Estimates from a network trained on simulations (not simulated directly):

Calculations on the Zn0.4375Cd0.5625S0.25Te0.75–GaSb heterointerface, strained to GaSb (001) with ML-HSE06 + SOC (remark: this method failed a lab check) yield an electron barrier from Zn0.4375Cd0.5625S0.25Te0.75 into GaSb of 0.1 eV.